La0.5Y0.5Al0.75In0.25O3/SrHf0.75Ti0.25O3 heterojunction, coherently strained to (001)-oriented GdScO3 by an ML model of a dielectric-dependent hybrid+SOC (remark: this method failed a lab check) → valence band discontinuity ΔEv (positive if higher in La0.5Y0.5Al0.75In0.25O3) 0.12 eV
La0.5Bi0.5Al0.25Sc0.75O3/NaNbO3 heterojunction, coherently strained to (001)-oriented PbGeO3 by an ML model of a dielectric-dependent hybrid+SOC (remark: this method failed a lab check) → valence band discontinuity ΔEv (positive if higher in La0.5Bi0.5Al0.25Sc0.75O3) 1.05 eV
KTa0.5Sb0.5O3/Ba0.5Sr0.5Zr0.25Sn0.75O3 on SrZrO3(001) by an ML model of a dielectric-dependent hybrid+SOC (remark: this method failed a lab check) → valence band discontinuity ΔEv (positive if higher in KTa0.5Sb0.5O3) 0.21 eV
PbHf0.25Ti0.75O3/KTaO3 heterojunction, coherently strained to (001)-oriented SrTiO3 by an ML model of a dielectric-dependent hybrid+SOC (remark: this method failed a lab check) → valence band discontinuity ΔEv (positive if higher in PbHf0.25Ti0.75O3) 1.25 eV
β-AlIn0.25Ga0.75O3/β-Ga2O3 on β-Al0.75In0.5Ga0.75O3(001) by an ML model of a dielectric-dependent hybrid+SOC (remark: this method failed a lab check) → valence band discontinuity ΔEv (positive if higher in β-AlIn0.25Ga0.75O3) -0.15 eV
YAl0.25In0.75O3/Y0.5Bi0.5Ga0.75Lu0.25O3 heterojunction, coherently strained to (001)-oriented Y0.5Bi0.5Ga0.75Lu0.25O3 by an ML model of a dielectric-dependent hybrid+SOC (remark: this method failed a lab check) → valence band discontinuity ΔEv (positive if higher in YAl0.25In0.75O3) -0.78 eV
β-Al0.5In0.25Ga1.25O3/β-Al0.75Ga1.25O3 on β-Al0.25Ga1.75O3(001) by an ML model of a dielectric-dependent hybrid+SOC (remark: this method failed a lab check) → valence band discontinuity ΔEv (positive if higher in β-Al0.5In0.25Ga1.25O3) 0.13 eV
β-Al0.5In0.25Ga1.25O3/β-(Al0.75In0.25)2O3 heterojunction, coherently strained to (001)-oriented β-Al0.25Ga1.75O3 by an ML model of a dielectric-dependent hybrid+SOC (remark: this method failed a lab check) → valence band discontinuity ΔEv (positive if higher in β-Al0.5In0.25Ga1.25O3) 0.32 eV
β-(Al0.75In0.25)2O3/β-Al0.25In0.25Ga1.5O3 heterojunction, coherently strained to (010)-oriented β-Al1.25Ga0.75O3 by an ML model of a dielectric-dependent hybrid+SOC (remark: this method failed a lab check) → valence band discontinuity ΔEv (positive if higher in β-Al1.5In0.5O3) -0.24 eV
β-Al0.75In0.25GaO3/β-Sc2O3 heterojunction, coherently strained to (010)-oriented β-AlGaO3 by an ML model of a dielectric-dependent hybrid+SOC (remark: this method failed a lab check) → valence band discontinuity ΔEv (positive if higher in β-Al0.75In0.25GaO3) -0.07 eV
La0.5Bi0.5Al0.25Sc0.75O3/PbTiO3 heterojunction, coherently strained to (001)-oriented SrTiO3 by an ML model of a dielectric-dependent hybrid+SOC (remark: this method failed a lab check) → valence band discontinuity ΔEv (positive if higher in La0.5Bi0.5Al0.25Sc0.75O3) -0.22 eV
PbZr0.75Sn0.25O3/KNbO3 heterojunction, coherently strained to (001)-oriented SrHf0.75Sn0.25O3 by an ML model of a dielectric-dependent hybrid+SOC (remark: this method failed a lab check) → valence band discontinuity ΔEv (positive if higher in PbZr0.75Sn0.25O3) 0.47 eV
AgNbO3/PbHf0.5Ti0.5O3 on KNbO3(001) by an ML model of a dielectric-dependent hybrid+SOC (remark: this method failed a lab check) → valence band discontinuity ΔEv (positive if higher in AgNbO3) -0.17 eV
β-In0.25Ga1.75O3/β-Al0.25In0.25Ga1.5O3 on β-Al0.75Ga1.25O3(001) by an ML model of a dielectric-dependent hybrid+SOC (remark: this method failed a lab check) → valence band discontinuity ΔEv (positive if higher in β-In0.25Ga1.75O3) 0.00 eV
K0.5Ag0.5NbO3/BiAl0.25Sc0.75O3 heterojunction, coherently strained to (001)-oriented SrHf0.5Sn0.5O3 by an ML model of a dielectric-dependent hybrid+SOC (remark: this method failed a lab check) → valence band discontinuity ΔEv (positive if higher in K0.5Ag0.5NbO3) -0.27 eV
β-Al0.75Ga1.25O3/β-Al0.25In0.5Ga1.25O3 on β-Al0.25In0.25Ga1.5O3(−201) by an ML model of a dielectric-dependent hybrid+SOC (remark: this method failed a lab check) → valence band discontinuity ΔEv (positive if higher in β-Al0.75Ga1.25O3) -0.39 eV